ML-DFT-r2SCAN gives a (103)-oriented surface of Ga₃Ti₅ (I4/mcm) a workfunction of 4.02 eV.
ML-r2SCAN with hybrid band edges gives amorphous Al2Hf2O7 on InP (remark: a learned potential made the glass; this method failed a lab check) a conduction band offset (Al₂Hf₂O₇ relative to InP) of 2.89 eV.